However they are worded, all statements below give machine-learned estimates of the named method's results, not calculations or measurements. Some random noise has been added.

Within the ML-estimated r²SCAN approximation, the best-site segregation energy for a single oxygen interstitial where Mo3Si meets Si(110) (remark: an idealized interface) takes the value about -0.83 eV.
The entry for a complex of Fe substituting for Si and W substituting for Si in zincblende GeSi (ordered mixed crystal) records the ML-estimated HSE06 pairing energy for neutral defects (isolated defects minus complex) as 0.6 eV.
Using ML-estimated HSE06, we find that the pair binding energy (positive if bound) for neutral defects for Hf incorporated on the Si sublattice next to Sb incorporated on the Si sublattice in zinc-blende Si0.5Ge0.5 (an ordered alloy) is about 0.3 eV.
Going by ML-estimated HSE06, the binding energy for neutral defects (energy cost of separating the pair) for Cl on Ge's site next to Te on Ge's site in diamond-cubic Ge (Fd-3m) should be 1.6 eV.
The value we adopt for the ML-estimated HSE06 interstitial detachment energy (cost of moving the added interstitial far from the cluster, all species neutral) of a vacancy whose nearest neighbours include three In in diamond-cubic Ge after capturing the chlorine interstitial is 3.1 eV.
In ML-estimated r²SCAN+rVV10, the work of separation (relaxed separated slabs minus the joined interface, per unit area, with the impurity on its preferred side) associated with Pt(001) deposited over 6.0 sulfur atoms per square nanometre on GaPO4(01-12) (remark: this method failed a lab check: a work of adhesion's change between two substrates) is about 0.4 J/m².
For baddeleyite-type ZrO2(-111) covered first with chlorine at an areal density of 9.0 nm^-2 and then with Ru(0001) (remark: this method failed a lab check: a work of adhesion's change between two substrates), ML-estimated r²SCAN+rVV10 gives the film-substrate work of separation (including relaxation, with the impurity remaining on the surface where it is more stable) as 0.7 J/m².
For La on C's site next to interstitial F in C (Fd-3m), ML-estimated HSE06 gives the binding energy E_b (> 0 is attractive) for neutral defects as 2.00 eV.
As for substitutional gallium at the interface of Ge(110) with an overlayer of VNi3 (remark: an idealized interface), the segregation energy (energy change on moving the dopant from inside the semiconductor to its most stable interface site) with ML-estimated r²SCAN comes out at -0.5 eV.
In the ML-estimated HSE06 description of Br on O's site next to Ni on La's site in hexagonal La2O3 (P-3m1), the binding energy of the complex (neutral defects, energy released on pairing) is 1.7 eV.
ML-estimated HSE06 | a palladium–scandium defect pair (Pd_i–Sc_i) in ZnO | binding energy (positive means attraction) for neutral defects | 1.5 eV
For the complex formed by a zirconium interstitial and a sulfur atom occupying an oxygen lattice site in θ-aluminium oxide (C2/m), the binding energy (positive if they attract) (between neutral defects) at the ML-estimated HSE06 level of theory is -1.0 eV.
